Estimates, from a fitted model

Columns: ML-estimated Poisson's ratio; ML-estimated mean atomic volume [Å³/atom]
Ti4VSi4N (No. 225) 0.20 13.3
EuAl2ClO4 0.27 13.6
W2Ag 0.31 16.3
ZnHfNi2Sb2 0.28 18.2
molybdenum monocarbide (MoC) 0.23 10.3
Cu3Ir 0.35 12.5
La2HoCrO7 0.32 14.1
CaHf2CrN3 0.23 13.1
Ce3N4 0.29 15.7
Cs5CaF7 0.30 25
Li3IS 0.23 21
SrZn3 0.26 22
Te2CeB2 (No. 65) 0.23 22
BaFe1.2Co0.8As2 0.25 20
NiFe0.8Ru1.2 0.29 12.4
Ag4(SeO4)W (No. 198) 0.37 16.3